A fitted model's guesses for possibly hypothetical materials.

ML-r2SCAN+rVV10 predicts that non-crystalline NbH (atomic ratio Nb:H = 68:32, mass density 2.253 g cm⁻³) (remark: a learned potential made the glass) has a formation energy of 0.02 eV/atom.

ML-r2SCAN predicts that BeAg₂V₄O₁₂ (P4/nbm) has a predicted band gap of 1.94 eV.

ML-r2SCAN with HSE06 band edges gives F_Se in BaB₂Se₆ (Cmce) (remark: further charges may be stable) a transition level above valence band (0/-1) of 0.86 eV.

ML-r2SCAN+rVV10 predicts that Pnma SnS(100) on C2/m Al2O3(100) (remark: this method failed a lab check) has a work of separation of 0.35 J/m².

ML-r2SCAN+rVV10 with HSE06 band edges gives P6/mmm ZrB2(0001) on R-3m KYS2(0001) (remark: this method failed a lab check) an electron barrier of 3.04 eV.

ML-r2SCAN gives CaAg₂Zn₉ (I4₁/amd) a shear modulus of 40.0 GPa.

ML-r2SCAN+D4 predicts that Na₂Zn₁₁S₁₂ (P-4m2) has a mean lattice thermal conductivity with one isotope of each element at 300 K by the Boltzmann equation in r2SCAN of 8.1 W/(m K).

ML-HSE06 with spin–orbit coupling gives In0.0625Al0.1875Ga0.75As/In0.375Ga0.625As0.5625Sb0.4375 on GaSb(001) (remark: this method failed a lab check) a hole barrier from the first layer into the second of -0.14 eV.